Li(110) on LiF(110) (rock salt structure) was studied in ML-r²SCAN+rVV10 (remark: this method failed a lab check), where its ideal work of separation equals 0.6 J m-2. Ir (111) on top of La-terminated La2SiO5 (010) was studied in ML-r²SCAN+rVV10 (remark: this method failed a lab check), where its ideal work of separation equals 1.1 J m-2. Within ML-r²SCAN+rVV10, Cu3Au (111) on top of LiYF4 (112) (remark: this method failed a lab check) is found to have an ideal work of separation of 0.4 J m-2. Within ML-r²SCAN+rVV10, CuZn(110) on PdCoO2(01−12) (delafossite structure) (remark: this method failed a lab check) is found to have an ideal work of separation of 2.0 J m-2. CoAl (110) on top of La2SiO5 (100) was studied in ML-r²SCAN+rVV10 (remark: this method failed a lab check), where its ideal work of separation equals 1.1 J m-2. Pb (111) on top of BAs (110) was studied in ML-r²SCAN+rVV10 (remark: this method failed a lab check), where its ideal work of separation equals 0.9 J m-2. Ga (010) on top of La2O3 (0001) was studied in ML-r²SCAN+rVV10 (remark: this method failed a lab check), where its ideal work of separation equals 0.9 J m-2. In (101) on top of PbF2 (111) was studied in ML-r²SCAN+rVV10 (remark: this method failed a lab check), where its ideal work of separation equals 0.4 J m-2.